Formula & Space group & Theory & Plasma frequency [eV] \\
\hline
Sc$_{3}$Ti$_{9}$Mn$_{3}$Si$_{8}$Ge$_{2}$ & C2/m & ML-r²SCAN & 1.52 \\
Cu$_{12}$Mn$_{3}$Bi & P4/mmm & ML-r²SCAN & 4.51 \\
Ca2RhPd3Ga4 & P-4m2 & ML-r²SCAN & 4.55 \\
Ca$_{2}$AuCu & Amm2 & ML-r²SCAN & 4.84 \\